Machine-learning estimates, not calculations

Q: What does ML-estimated HSE06 hybrid DFT give for a C–F defect pair (C_Ga–F_i) in alpha-GaN?
A: The binding energy Eb ((C_Ga–F_i)^{×} from C_Ga^{•} + F_i′, energy released on pairing) is 1.48 eV.